Surrogate-model predictions

hexagonal Ru7B3(0001) with a rhombohedral Bi3Se4(0001) overlayer was studied in ML-estimated r2SCAN+rVV10, where its separation work equals 2.84 J/m^2.

spinel magnesium orthogermanate (110) with a bcc niobium(110) overlayer was studied in ML-estimated r2SCAN+rVV10 (remark: this method failed a lab check: work of separation), where its separation work equals 2.82 J/m^2.

Cc Cu2GeSe3(010) on I-42d ZnSiAs2(110) was studied in ML-estimated r2SCAN+rVV10, where its separation work equals 1.51 J/m^2.

Fm-3m Pt(100) on Fd-3m MgCu2(110) was studied in ML-estimated r2SCAN+rVV10, where its separation work equals 4.33 J/m^2.

the interface between ruthenium aluminide (110) and niobium monoxide (110) (niobium monoxide structure) was studied in ML-estimated r2SCAN+rVV10 (remark: this method has passed no lab check, and failed one on pairs that react), where its ideal work of separation (W_sep) equals 3.44 J/m^2.

tetragonal RbAgO(110) with an α-Li3N(10-10) overlayer was studied in ML-estimated r2SCAN+rVV10, where its separation work equals 0.58 J/m^2.

Within ML-estimated r2SCAN+rVV10, orthorhombic FeAl6(001) with a monoclinic titanium monoxide (001) overlayer is found to have a separation work of 2.14 J/m^2.

Pnma SrCO3(001) on Pn-3m Cu2O(110) was studied in ML-estimated r2SCAN+rVV10, where its separation work equals 1.25 J/m^2.

Within ML-estimated r2SCAN+rVV10, palmierite-type barium orthovanadate (0001) with a C15 MgCu2(111) overlayer (remark: this method failed a lab check: work of separation) is found to have a separation work of 1.18 J/m^2.

Within ML-estimated r2SCAN+rVV10, orthorhombic calcium orthostannate (010) with a CrB-type tantalum monoboride (010) overlayer (remark: this method failed a lab check: work of separation) is found to have a separation work of 3.71 J/m^2.

Within ML-estimated r2SCAN+rVV10, Fm-3m PbS(110) on Pna21 ZnCl2(010) is found to have a separation work of 0.65 J/m^2.

Within ML-estimated r2SCAN+rVV10, Pm-3m LaCd(100) on Pnma NaMgF3(101) (remark: this method failed a lab check: work of separation) is found to have a separation work of 1.06 J/m^2.

Within ML-estimated r2SCAN+rVV10, Fd-3m MgCu2(100) on P42/mmc PtS(101) (remark: this method failed a lab check: work of separation) is found to have a separation work of 2.29 J/m^2.

C40 niobium digermanide (10-11) with a hexagonal strontium(10-10) overlayer was studied in ML-estimated r2SCAN+rVV10, where its separation work equals 2.05 J/m^2.

monoclinic lutetium niobate (22-1) with an α-MoB(001) overlayer was studied in ML-estimated r2SCAN+rVV10 (remark: this method failed a lab check: work of separation), where its separation work equals 1.21 J/m^2.

hexagonal nickel antimonide (0001) with a cubic cobalt disilicide (111) overlayer was studied in ML-estimated r2SCAN+rVV10, where its separation work equals 4.08 J/m^2.

Within ML-estimated r2SCAN+rVV10, orthorhombic calcium bromide (110) with a rutile iridium oxide (110) overlayer (remark: this method failed a lab check: work of separation) is found to have a separation work of 1.03 J/m^2.

tetragonal lanthanum oxybromide (001) with a MAX-phase Zr2InN(0001) overlayer was studied in ML-estimated r2SCAN+rVV10 (remark: this method failed a lab check: work of separation), where its separation work equals 0.56 J/m^2.

Within ML-estimated r2SCAN+rVV10, the interface between CuPd(110) and dinickel silicide (101) (Co2Si structure) (remark: this method has passed no lab check, and failed one on pairs that react) is found to have an ideal work of separation (W_sep) of 3.82 J/m^2.

hexagonal CaAgAs(10-10) with a tetragonal bismuth oxyselenide (101) overlayer was studied in ML-estimated r2SCAN+rVV10, where its separation work equals 0.93 J/m^2.

Within ML-estimated r2SCAN+rVV10, P63/mmc Lu(0001) on R-3m LiRhO2(10-14) (remark: this method failed a lab check: work of separation) is found to have a separation work of 4.56 J/m^2.

hexagonal boron nitride (0001) with a half-Heusler HoAuSn(110) overlayer was studied in ML-estimated r2SCAN+rVV10, where its separation work equals 0.35 J/m^2.

Within ML-estimated r2SCAN+rVV10, silica(001) (I-42d) with a rhombohedral zinc metatitanate (10-14) overlayer is found to have a separation work of 2.32 J/m^2.

Ag(001) on B-ended TiB2(0001) (aluminium diboride structure) was studied in ML-estimated r2SCAN+rVV10 (remark: this method has passed no lab check, and failed one on pairs that react), where its ideal work of separation (W_sep) equals 2.82 J/m^2.